At the ML-r2SCAN+rVV10 level, Sr2H26C32O5 [Fddd] shows a lateral contraction ratio ν of 0.315.